Surrogate-model predictions

α-Al2O3, Ca on Al's site next to Cu on Al's site | ML-estimated HSE06 (remark: shallow levels aren't counted) | thermodynamic charge transition level (-2/-3) from the valence band: 4.55 eV
HfZrO4 in Pc, Al occupying one Hf site and one B atom in place of a host Zr atom side by side, an ordered alloy | ML-predicted HSE06 (remark: shallow levels aren't counted) | ε(0/-2) above the valence band maximum: 1.51 eV
β-Ga2O3, Sc_Ga-O_i pair | ML-predicted HSE06 (remark: shallow levels aren't counted) | ε(+1/0) referenced to the valence band edge: 1.38 eV
polar orthorhombic HfO2 in Pca21, 1NN complex of a single Hf vacancy with W substituting for Hf | surrogate HSE06 (remark: shallow levels aren't counted) | thermodynamic charge transition level (-3/-4) from the valence band: 4.37 eV
4H-SiC in P63mc, complex of substitutional oxygen on the carbon sublattice and substitutional tin on the silicon sublattice | ML-predicted HSE06 (remark: shallow levels aren't counted) | location of ε(+1/0) above the valence band edge: 1.96 eV
monoclinic ZrO2, nearest-neighbor pair of an O_i interstitial and substitutional Li on the Zr sublattice | ML-predicted HSE06 (remark: shallow levels aren't counted) | energy of the -1/-3 transition above the valence band top: 2.08 eV